Estimated by a model fitted to DFT

AsGa, (Cl$_\text{As}$ + Re$_\text{Ga}$) complex by ML-estimated HSE06 (remark: shallow levels aren't counted) → (0/-1) acceptor level below the conduction band 0.04 eV
HfO$_{4}$Zr (space group Pc, #7), (Hf$_\text{Zr}$ + Sc$_\text{Hf}$) complex, alloy with ordered site occupancy by ML-estimated HSE06 (remark: shallow levels aren't counted) → (0/-1) acceptor level below the conduction band 4.88 eV